Rough figures, taken from calculations and perturbed at random

## monoclinic HfO2, Ba_Hf-Cu_i complex
approximate HSE06 results
ε(+2/+1) − E_V: 0.9 eV

## SiC (space group F-43m), Ar migration by the interstitial mechanism, 3C, charge 0
approximate HSE06 results
long-range migration barrier (in all three dimensions): 1.63 eV

## monoclinic ZrO2, single O vacancy as a nearest neighbour of a single Y atom replacing Zr
approximate HSE06 results
depth of the +1/0 level below the CBM: 2.39 eV

## α-Al2O3, C on Al's site next to Zn on Al's site
approximate HSE06 results
remark: C_Al–Zn_Al(-6) has rearranged away from the named sites; the host may rearrange around C_Al–Zn_Al(-6); C_Al–Zn_Al(-6) may not be converged; the host may rearrange around C_Al(-3)
pair binding energy (C_Al(-3) + Zn_Al(-1) + 2 e⁻ → C_Al–Zn_Al(-6)): 2.64 eV

## bixbyite In2O3, C-on-O substitution adjacent to a single Sn atom replacing In
approximate HSE06 results
remark: C_O–Sn_In(+5) may not be converged; C_O(+6) may not be converged
binding energy evaluated at mid-gap: -1.19 eV

## rock-salt TiC, vacancy-mediated Ru_Ti (V_Ti partner)
approximate r2SCAN results
remark: The search reached its limit of time before it had tried every likely hop, so a lower path is likelier than usual; The C atoms round a vacancy of Ti can bond to each other in many ways, of which a search meets only some
activation energy for migration (in all three dimensions): 4.96 eV

## wurtzite AlN (space group P63mc), complex of gallium replacing an aluminum atom and substitutional hafnium on the aluminum sublattice
approximate HSE06 results
binding energy associated with Ga_Al(0) + Hf_Al(0) → Ga_Al–Hf_Al(0): -0.05 eV

## wurtzite GaN, In on Ga's site next to a vacancy of N
approximate HSE06 results
ε(+1/0) − E_V: 3.47 eV